strontium boroarsenate (P3$_2$21, No. 154), (10$\bar{1}$1) slab by ML-r2SCAN+rVV10 → E$_{vac}$ − E$_{VBM}$ 6.96 eV